Q: What does ML-r2SCAN give for a-NiN (atomic ratio Ni:N = 80:20) (remark: a learned potential made the glass)?
A: The mass per unit volume is 8.1 g/cm^3.

Q: What does ML-r2SCAN give for LiLuMg2Cd4Te9S2(011) surface (space group P-1, no. 2)?
A: The E_surf is 0.2 J m-2.

Task: estimate the ML-r2SCAN result for a neutral vacancy on the germanium sublattice (VGe) in Li2PuGe2 (space group I4/mmm, no. 139) (Ge-rich).
Answer: energy of formation 2.0 eV

Task: estimate the ML-r²SCAN and r²SCAN+rVV10 result for SrCaSn2S4 (space group P-4m2).
Answer: static dielectric constant ε0 62

Q: What does ML-r²SCAN+rVV10 with HSE06 band edges give for Bi (0001)/GaN (10−10)?
A: The Schottky barrier to the conduction band is 1.4 eV.

Q: What does ML-r²SCAN+rVV10 give for a fcc Pd (100)/rhombohedral BiAlO3 (11-20) stack (remark: this method failed a lab check)?
A: The interfacial work of separation is 1.7 J m-2.

Task: estimate the ML-r²SCAN with HSE06's shift result for a-SiBHfOx (Si:B:Hf = 80:12:8) (remark: a learned potential made the glass; this method failed a lab check).
Answer: predicted Tauc optical gap 6.9 eV

Q: What does ML-r2SCAN give for Ti2MnCo (space group P4/mmm, no. 123)?
A: The plasma frequency ωp is 3.9 eV.

Q: What does ML-r2SCAN give for Pt2Au2ZrO5 (space group Pmn2_1, no. 31)?
A: The plasma frequency ωp is 2.1 eV.

Task: estimate the ML-r²SCAN+U+rVV10 result for Hf2GeO6(0001) surface (space group P321, no. 150).
Answer: valence band maximum below the vacuum level 7.9 eV

Q: What does ML-r²SCAN+rVV10 give for BeHfAs2(110) surface (space group I-42d, no. 122)?
A: The E_surf is 0.9 J m-2.

Q: What does ML-HSE06 with spin–orbit coupling give for the junction between InGaAs (50% In) and In0.5Al0.5As0.75P0.25, (110) orientation, at the in-plane lattice constant of InP (remark: this method failed a lab check)?
A: The ΔEv (first layer relative to the second layer) is 0.3 eV.